formula & space group & case & theory & remark & result \\
\hline
RaCdS$_{2}$ (radium cadmium sulfide) & Pnma & - & ML-r2SCAN and r2SCAN+rVV10 & - & ε$_{s}$ 15.9 \\
KNd2AgS4 & Cmcm & - & ML-r2SCAN+rVV10 & - & isotopically pure average lattice thermal conductivity at 300 K (r2SCAN, BTE) 1.77 W/(m·K) \\
(10-11)-oriented Cd$_{7}$Se$_{6}$S surface & P-62m & - & ML-r2SCAN & - & ionization potential 5.89 eV \\
cubic MgAg(110) on a tetragonal GeO$_{2}$(110) substrate, lattice match 2 & - & - & ML-r2SCAN+rVV10 with HSE06 band edges & this method failed a lab check & Schottky barrier Φ$_{n}$ 0.34 eV \\
I-doped Mo at 800 K & - & - & ML-r2SCAN & - & grain-boundary segregation free energy ΔG$_{seg}$ -1.70 eV \\
Ga$_{6}$AcLiSe$_{6}$S$_{2}$ & P1 & - & ML-r2SCAN & - & r2SCAN electronic dielectric constant 6.84 \\
yttrium oxyorthogermanate (Y$_{2}$GeO$_{5}$) & R-3 & - & ML-r2SCAN+U & - & G 60 GPa \\
cubic ZrC(100) on a cubic ZnRh$_{2}$O$_{4}$(110) substrate & - & - & ML-r2SCAN+rVV10 with HSE06 band edges & this method failed a lab check & Schottky barrier Φ$_{n}$ 1.39 eV \\
LaTiSbO6 & Pna21 & (010) surface, from the bulk band edges & ML-r2SCAN & - & ionization potential 7.29 eV \\
monoclinic Te$_{2}$O$_{5}$(10-1) on a tetragonal Ba$_{2}$ZnN$_{2}$(110) substrate & - & - & ML-r2SCAN+rVV10 & this method failed a lab check & work of separation (WoS) 1.65 J m-2 \\
film of trigonal Si$_{3}$N$_{4}$(10-10) on tetragonal Sr$_{4}$P$_{2}$O(101) & - & - & ML-r2SCAN+rVV10 with HSE06 band edges & - & valence band offset ΔE$_{v}$ (positive if lower in Sr$_{4}$P$_{2}$O) -1.65 eV \\
amorphous Co83P14Hf3 & - & - & ML-r2SCAN & a learned potential made the glass & ΔE$_{form}$ -0.07 eV/atom \\
Mg$_{0.625}$Zn$_{0.375}$S$_{0.8125}$Te$_{0.1875}$/Zn$_{0.0625}$Cd$_{0.625}$Mg$_{0.3125}$S interface, pseudomorphic on Zn$_{0.0625}$Cd$_{0.9375}$S(001) & - & - & ML-HSE06 + spin-orbit coupling & this method failed a lab check & conduction band offset ΔE$_{c}$ (positive if lower in Mg$_{0.625}$Zn$_{0.375}$S$_{0.8125}$Te$_{0.1875}$) -0.73 eV \\
K5Br4Cl & R-3m & - & ML-r2SCAN+rVV10 & - & hole effective mass m$_{h}$* 3.21 m0 \\
Rb$_{2}$Sn$_{3}$S$_{4}$ (rubidium tin sulfide) & Ibam & (011) facet & ML-r2SCAN & - & surface energy γ 0.17 J m-2 \\
ordered In$_{1.5}$Al$_{0.5}$S$_{3}$ & I4$_{1}$/amd & - & ML-r2SCAN+rVV10 & - & bulk modulus 65 GPa \\